# Learned estimates of DFT results for materials that may not exist

[ML-HSE06 with spin–orbit coupling] GaP0.125As0.875/GaP0.1875As0.8125 interface, coherently strained to (110)-oriented Ge (remark: this method failed a lab check): valence band step from GaAs0.8125P0.1875 to GaAs0.875P0.125 = 0.02 eV
[ML-r²SCAN+rVV10] two-layer NbOsSe4 (remark: this method failed a lab check): work of separation = 0.366 J/m^2
[ML-r2SCAN] Ho2RuB6 (space group Pbam): modulus of elasticity in shear = 200 GPa
[ML-r2SCAN] V2Ta3Co (space group P6_3/mmc): modulus of elasticity in shear = 76 GPa
[ML-HSE06] K2AuP (space group Cmcm), Sr on K's site (remark: further charges may be stable): (+/0) donor level above the valence band = 1.48 eV
[an ML model of a learned potential] GaAsTeSe glass (atomic ratio Ga:As:Te:Se = 14:53:10:23): density ρ = 4.75 g/cm3
[ML-r2SCAN] Ba5BeNb24O66 (space group P3): predicted band-gap energy = 3.00 eV
[ML-r²SCAN with HSE06's shift] Si–Al–B–O glass (23.9 at.% Si, 8.8 at.% Al, 2.5 at.% B and 64.8 at.% O) (remark: a learned potential made the glass; this method failed a lab check): predicted optical gap E_opt from Tauc extrapolation = 6.89 eV